Machine-learning estimates, not calculations

| compound | functional | remark | result |
|---|---|---|---|
| K₃Bi(0001) (P6₃/mmc)/CaCrO₄(110) (I4₁/amd) interface | ML-r2SCAN+rVV10 | - | separation work 0.73 J m-2 |
| P4/mmm BaNb4O6(001) on Im-3m Nb(110) | ML-r2SCAN+rVV10 | - | separation work 2.29 J m-2 |
| CoAl(110) on TaSi2(11−21) (C40 structure) | ML-r2SCAN+rVV10 | this method has passed no lab check, and failed one on pairs that react | ideal work of separation (W_sep) 3.58 J m-2 |
| Nb₂B₃(010) (Cmcm)/Zr₅Ge₃(101̄0) (P6₃/mcm) interface | ML-r2SCAN+rVV10 | - | separation work 3.98 J m-2 |
| P-3m1 Li2CeP2(10-11) on Fm-3m RbF(100) | ML-r2SCAN+rVV10 | - | separation work 0.51 J m-2 |
| TiW(100) (Fd3̄m) [bcc (100)]/LuNbO₄(110) (C2/c) interface | ML-r2SCAN+rVV10 | this method failed a lab check: work of separation | separation work 1.77 J m-2 |
| Pm-3m TbZn(110) on Pm-3m Sr3SnO(110) | ML-r2SCAN+rVV10 | - | separation work 1.25 J m-2 |
| PtGe₂(010) (Pnnm)/Mo₂N(001) (I4₁/amd) interface | ML-r2SCAN+rVV10 | - | separation work 2.51 J m-2 |
| TiAl(101) (P4/mmm)/Zr₂InN(0001) (P6₃/mmc) interface | ML-r2SCAN+rVV10 | - | separation work 3.85 J m-2 |
| NbSi₂(0001) (P6₂22)/Sr₄As₂O(101) (I4/mmm) interface | ML-r2SCAN+rVV10 | this method failed a lab check: work of separation | separation work 1.39 J m-2 |
| Mo₂B(211) (I4/mcm)/YGe(010) (Cmcm) interface | ML-r2SCAN+rVV10 | - | separation work 3.37 J m-2 |
| SrNbO₃(010) (Pnma)/HoRh(111) (Pm3̄m) interface | ML-r2SCAN+rVV10 | - | separation work 2.75 J m-2 |
| TiRe(110) (Pm3̄m)/Mo(110) (Im3̄m) interface | ML-r2SCAN+rVV10 | - | separation work 6.81 J m-2 |
| MgAu(111) (Pm3̄m)/TaSi₂(0001) (P6₄22) interface | ML-r2SCAN+rVV10 | - | separation work 2.52 J m-2 |
| VTc(110) (Pm3̄m)/Ag(110) (Fm3̄m) interface | ML-r2SCAN+rVV10 | - | separation work 3.01 J m-2 |
| YbHg(110) (Pm3̄m)/BaPd(010) (Cmcm) interface | ML-r2SCAN+rVV10 | - | separation work 1.19 J m-2 |